La$_8$PH$_{27}$C$_{16}$N$_2$O$_9$ (I4)
functional: ML-r2SCAN+rVV10
incompressibility: 47 GPa

Ba$_3$Nb$_2$Te$_8$ (R$\bar{3}$m)
functional: ML-r²SCAN
r2SCAN high-frequency relative permittivity: 9

MoGe$_2$ (001) (Pnma)/YCuS$_2$ (101) (Pnma) Schottky contact
functional: ML-r2SCAN+rVV10 with HSE06 band edges
remark: this method failed a lab check
n-type Schottky barrier height: 1.0 eV

C$_5$H$_6$MnP$_8$ (Cmcm)
functional: ML-r2SCAN+rVV10
average electron effective mass: 2.5 m_e

iridium (Im$\bar{3}$m), dilute Sn solute
functional: ML-r²SCAN
solution energy relative to the elemental solute: 0.5 eV

amorphous GeTaLaON (24.3 at.% Ge, 7.7 at.% Ta, 1.3 at.% La, 60.7 at.% O and 6 at.% N)
functional: an ML model of a learned potential
mass density (ρ): 4.5 g/cm^3

amorphous lanthanum silicon hafnium oxide (La$_{0.74}$Si$_{0.16}$Hf$_{0.1}$O$_{1.63}$)
functional: ML-r2SCAN with HSE06's shift
remark: a learned potential made the glass; this method failed a lab check
predicted E$_{Tauc}$: 5.3 eV

largely disordered LuTi/amorphous HfSiO$_4$ interface, with 2 interfacial O atoms per nm²
functional: ML-r²SCAN
remark: a learned potential made the glass
ideal work of separation with unrelaxed surfaces: 3.7 J m-2

Cs2EuCl4 (I4/mmm)
functional: ML-HSE06
electronic part of the relative permittivity (ε$_{el}$): 2.5

NaTi(SO$_4$)$_2$ (C2/m)
functional: ML-r2SCAN+U
m$_h$: 19 m_e

ZnRhO$_2$ (P$\bar{3}$m1)
functional: ML-r²SCAN
shear modulus: 43 GPa

amorphous SiAlScON (20.9 at.% Si, 14.2 at.% Al, 4.3 at.% Sc, 42.4 at.% O and 18.2 at.% N)
functional: ML-HSE06
remark: a learned potential made the glass
predicted bandgap with tail states: 4.3 eV

ordered Cd$_{0.5}$Zn$_{0.5}$Te (P$\bar{4}$m2), Te$_{\mathrm{Zn}}$ center
functional: ML-r2SCAN+rVV10 with HSE06 band edges
remark: further charges may be stable
trap level E$_t$ − E$_v$ (0/+1): 0.4 eV

PbBe$_4$TiO$_7$ (P6$_3$mc), V$_{\mathrm{Ti}}$ center, in the growth that favours it most
functional: ML-r2SCAN with HSE06 band edges
remark: further charges may be stable
energy of defect formation with the Fermi level at the gap centre: 2.0 eV

La$_3$Nd$_2$Zr$_6$Sn$_7$ (Pmma), (111) slab
functional: ML-r²SCAN
electron work function: 3.4 eV

amorphous magnesium scandium tantalum germanium oxide (Mg$_{0.33}$Sc$_{0.33}$Ta$_{0.17}$Ge$_{0.17}$O$_{1.59}$)
functional: ML-HSE06
remark: a learned potential made the glass
predicted bandgap with tail states: 5.0 eV